At the ML-DFT-r2SCAN level, Rh13NiTi3 (Cmmm, #65) shows a reflectance (633 nm) of 69.7 %. At the ML-DFT-r2SCAN level, GaZn6Co2 (C2/m, #12) shows a reflectance (633 nm) of 56.8 %. According to ML-DFT-r2SCAN, PdMgZr (Pnma, #62) has a reflectance (633 nm) of 57.1 %. At the ML-DFT-r2SCAN level, Sn2GaNb5 (P4mm, #99) shows a reflectance (633 nm) of 54.6 %. At the ML-DFT-r2SCAN level, Y2Hf3Ga2SnSbC2 (Amm2) shows a reflectance (633 nm) of 50.7 %. According to ML-DFT-r2SCAN, Zn3Ga (I4/mmm) has a reflectance (633 nm) of 88.5 %. At the ML-DFT-r2SCAN level, Nb2Se (C2/m, #12) shows a reflectance (633 nm) of 54.1 %. At the ML-DFT-r2SCAN level, NiY6Te3S2 (C2/m, #12) shows a reflectance (633 nm) of 29.6 %. At the ML-DFT-r2SCAN level, CuLaPt2Sr (P2/m, #10) shows a reflectance (633 nm) of 43.6 %. At the ML-r2SCAN+rVV10 level, La3As4 (P-1, #2) shows a reflectance (633 nm) of 39.2 %. According to ML-DFT-r2SCAN, In3AlIr4Sr2 (P-4m2, #115) has a reflectance (633 nm) of 58.4 %. According to ML-DFT-r2SCAN, ZnSr5 (P4/mmm, #123) has a reflectance (633 nm) of 70.0 %. According to ML-DFT-r2SCAN, AlZn11Pt4 (P-42m, #111) has a reflectance (633 nm) of 62.3 %. At the ML-DFT-r2SCAN level, Sn6Cu4Co2Hf3 (P-6, #174) shows a reflectance (633 nm) of 55.5 %. According to ML-DFT-r2SCAN, ScZrCu10 (Pmmm) has a reflectance (633 nm) of 61.8 %. At the ML-DFT-r2SCAN level, ZrTi2PN (P4/mmm) shows a reflectance (633 nm) of 55.9 %. According to ML-DFT-r2SCAN, Al9La2Ca (R-3m, #166) has a reflectance (633 nm) of 67.7 %. According to ML-DFT-r2SCAN, Ni3Co3In3AlMg2 (Pmma, #51) has a reflectance (633 nm) of 56.3 %. According to ML-DFT-r2SCAN, Sr2Pd3Pt (Pmc21) has a reflectance (633 nm) of 51.6 %. According to ML-DFT-r2SCAN, Co16Sr3Na9Ge12P4 (Cmmm, #65) has a reflectance (633 nm) of 45.8 %. According to ML-DFT-r2SCAN, Au6Ag2Al9Sc4 (P2/m, #10) has a reflectance (633 nm) of 53.5 %. At the ML-r2SCAN+rVV10 level, Y2GeCa3Bi4 (P-4m2, #115) shows a reflectance (633 nm) of 39.1 %. At the ML-DFT-r2SCAN level, BiSn3Sc2 (I4_1/amd, #141) shows a reflectance (633 nm) of 60.6 %. At the ML-DFT-r2SCAN level, BaSrScPt12Au2 (P-3m1) shows a reflectance (633 nm) of 60.4 %. At the ML-DFT-r2SCAN level, In4Ag2Mg3 (C2/m, #12) shows a reflectance (633 nm) of 78.8 %. According to ML-r2SCAN+rVV10, Pt3GeSe5 (Pm, #6) has a reflectance (633 nm) of 46.4 %. At the ML-DFT-r2SCAN level, Ca7Ba6 (C2/m, #12) shows a reflectance (633 nm) of 66.0 %. At the ML-DFT-r2SCAN level, LaPd3Y4 (Pmm2, #25) shows a reflectance (633 nm) of 54.4 %. At the ML-DFT-r2SCAN level, AlNi3La3 (Cmcm, #63) shows a reflectance (633 nm) of 59.1 %. According to ML-DFT-r2SCAN, Mo4Zr (R-3m, #166) has a reflectance (633 nm) of 62.6 %. According to ML-DFT-r2SCAN, Au2W2Ti2C3 (P-3m1, #164) has a reflectance (633 nm) of 55.5 %. At the ML-DFT-r2SCAN level, Ag2CuZr5 (I-43m, #217) shows a reflectance (633 nm) of 60.8 %.